Q: What does ML-r²SCAN+rVV10 give for C9H9IO2 in P-1?
A: The hole mass is 6 m_e.